Machine-learning estimates, not calculations

{"compound": "m-hafnium dioxide", "system": "arsenic atom occupying an oxygen lattice site paired with a tin atom occupying a hafnium lattice site", "method": "surrogate HSE", "remark": "shallow levels aren't counted", "(+3/+5) defect level below the bottom of the conduction band [eV]": 4.06}